Values estimated by a neural network for known or invented materials (not first-principles results).

[ML-DFT-r2SCAN] In3IrO6 (C2), Ir and In on each other's sites, charge: 0: E_f (close antisite pair) = 0.7 eV
[ML-r²SCAN with HSE06 band edges] Mg3La on GaN(000-1) (remark: this method failed a lab check): n-type Schottky barrier height = 0.3 eV
[ML-r²SCAN+U] Cu5Ca3O8 (P4/mmm, #123): bulk elastic modulus = 125 GPa
[an ML model of the study of a defect (r²SCAN, against HSE06's band edges)] SnTiO4 (I41/a), interstitial Rh (remark: further charges may be stable): defect formation energy at mid-gap under the most favorable growth conditions = 2.6 eV